Surrogate-model predictions

compound; space group; case; method; remark; result
HfSiO₄; I4₁/amd, #141; Zn on the Si site adjacent to Zn on the Hf site; ML-estimated HSE; -; E_bind for Fermi level at the valence band maximum (positive if bound) 0.45 eV
zinc-blende GaAs; -; interstitial Li atom adjacent to an interstitial Cu atom; estimated HSE; -; E_bind for (Cuᵢ-Liᵢ)•• from Cuᵢ• + Liᵢ• (positive if bound) -0.14 eV
C-type Y₂O₃; -; vacant O site adjacent to Ga on the Y site; ML-estimated HSE; shallow levels aren't counted; (2+/+) thermodynamic transition level above the valence band edge 3.39 eV
monoclinic ZrO2; P21/c; Mg on Zr's site next to interstitial Cu; surrogate HSE; -; E_bind for (Mg_{Zr}-Cuᵢ)• from Mg_{Zr}′ + Cuᵢ•• (positive if bound) 1.66 eV
anatase TiO2; I41/amd; C on Ti's site next to Re on Ti's site; ML-estimated HSE; shallow levels aren't counted; (2+/+) thermodynamic transition level above the valence band edge 3.06 eV
ZB InP; -; Ti on the In site adjacent to Nb on the In site; ML-estimated HSE; -; E_bind for (Nb_{In}-Ti_{In})•• from Nb_{In}• + Ti_{In}• (positive if bound) -0.17 eV
zinc-blende Si₀.₅Ge₀.₅; -; interstitial K atom adjacent to a vacant Ge site, an ordered alloy; ML-predicted HSE; -; E_bind for neutral pair from neutral constituents (positive if bound) 1.72 eV
α-quartz GeO₂; -; interstitial Nb (Nbᵢ) diffusion, doubly positive; ML-predicted r²SCAN; -; migration barrier 0.93 eV
wurtzite BeO; P63mc; Sr on Be's site next to interstitial Cr; ML-HSE; -; E_bind for Fermi level in the middle of the gap (positive if bound) 0.49 eV
HfO2; Pca21; Pd migration by the interstitial mechanism, polar orthorhombic, charge 0; estimated HSE; -; migration barrier 1.21 eV
diamond cubic Si; Fd-3m; interstitial N next to interstitial Na; ML-HSE; -; E_bind for neutral pair from neutral constituents (positive if bound) 1.48 eV
rutile SnO2; P42/mnm; Lu on Sn's site next to interstitial F; ML-predicted HSE; -; E_bind for neutral pair from neutral constituents (positive if bound) 1.06 eV